# Predictions of a model fitted to DFT for materials that may not exist (not calculations)

ML-HSE06 run on Zr2Cu3Au3Se6 [P-1] finished: predicted band gap = 0.9 eV
ML-r2SCAN run on CaNa2F8 [C2/m] finished: hole mass = 6 mₑ
ML-r2SCAN run on Y3IrCu3Si2 [P-62m] finished: G = 49 GPa
ML-r2SCAN run on TiY in contact with amorphous ZrO2, interfacial oxygen 7 nm⁻² (remark: a learned potential made the glass; this method failed a lab check) finished: effective workfunction Φ_eff = 3.5 eV
ML-HSE06 run on ZnFeAl2Te6 [R-3m] finished: predicted band gap = 0.0 eV
ML-r2SCAN with hybrid band edges run on amorphous Si0.6Zr0.4O2 on GaSb (remark: a learned potential made the glass; this method failed a lab check) finished: electron injection barrier = 2.9 eV
ML-RPBE run on Ta2V3Fe4W3C4 (10-17) [R3c] finished: Ead of N using RPBE = -1.9 eV
ML-r2SCAN run on crystalline Ta3Ti in contact with amorphous ZrO2, interfacial oxygen 7 nm⁻² (remark: a learned potential made the glass) finished: unrelaxed work of separation = 2.9 J m⁻²